Machine-learning estimates, not calculations

P63/mmc NiSb (10-10)/P63/mmc LiNbO2 (0001) by surrogate r2SCAN+rVV10 (remark: this method failed a lab check: work of separation) => work of separation 0.88 J/m²